# Values estimated by a neural network for possibly hypothetical materials (not first-principles results)

1. RbNdSi2O8 in Pbcn, Si antisite on the Nd site: ML-r²SCAN with HSE06 band edges (remark: further charges may be stable; 4f levels left out) acceptor ionization energy (0/-1) 3.67 eV